# A fitted model's guesses for known or invented materials (not first-principles results)

crystal  space group  method  effective hole mass [m_0]
Al7W12MoO48  P1  ML-r²SCAN  27
NaYbP2O7  P21/c  ML-r²SCAN  18
CoCs(SO3)2  C2/m  ML-r²SCAN  10
PaV2Sn3I6F8  P-1  ML-r2SCAN+U+rVV10  12
Nb3ReBr3Cl4  P3m1  ML-r2SCAN+rVV10  7
FrRbAt2O6  Pm  ML-r²SCAN  0.5
Li2WBr4  Cmmm  ML-r2SCAN+U  2.8
Sr2SbF  R-3m  ML-r²SCAN  0.7